# Learned estimates of DFT results for materials that may not exist

Q: What does ML-r2SCAN+rVV10 give for the (010) face of monoclinic Zr₅Nb₁₅Ga₄Mo₁₂ (Pc)?
A: The E_surf is 2.57 J/m^2.

Q: What does ML-r²SCAN give for the (311) face of cubic Al₆Cr₁₆Ge₇ (Fm3̄m)?
A: The E_surf is 1.50 J/m^2.

Task: estimate the ML-r²SCAN result for the (0001) face of trigonal Ru₃Cd (P3̄m1).
Answer: E_surf 0.70 J/m^2

Q: What does ML-r2SCAN+rVV10 give for the (100) face of tetragonal CdTiP₂ (I4̄2d)?
A: The E_surf is 1.05 J/m^2.